These calculated values have been blurred a little, so none is exact

We ran approximate HSE06 on Mo on W's site next to P on Se's site in 2H-WSe2 and found that its binding energy with the Fermi level at mid-gap is -0.24 eV. We ran approximate HSE06 on Sr on Hf's site next to Ti on Hf's site in HfZrO4 (space group Pc) (an ordered alloy) and found that its fixed-charge binding energy (q = -3) is -0.23 eV. When Al replacing a Mg atom paired with a Mg vacancy in rock-salt MgO is calculated with approximate HSE06, the fixed-charge binding energy (q = -1) is 1.07 eV. When the Be_Al-H_i pair in zinc-blende AlAs (space group F-43m) is calculated with approximate HSE06, the binding energy of the 0 complex is 0.56 eV. When an extra, interstitial C atom paired with a F interstitial in 4H-SiC (space group P63mc) is calculated with approximate HSE06, the complex binding energy, C_i(-2) + F_i(-1) → C_i–F_i(-3) is 0.08 eV. We ran approximate HSE06 on the 1NN complex of one Zn atom in place of a host Al atom with a single Zn atom replacing Al in alpha-Al2O3 (space group R-3c) and found that its binding energy of the +1 complex is 0.37 eV. When Al on La's site next to Al on La's site in hexagonal La2O3 (space group P-3m1) is calculated with approximate HSE06, the energy gain upon Al_La(0) + Al_La(0) → Al_La–Al_La(0) is 0.24 eV. When Al at a site normally held by Ge directly beside N on the O sublattice in rutile GeO2 is calculated with approximate HSE06 (remark: Al_Ge–N_O(+4) may not be converged; the host may rearrange around N_O(+4)), the binding energy of the complex formed via Al_Ge(0) + N_O(+4) → Al_Ge–N_O(+4) is 2.92 eV.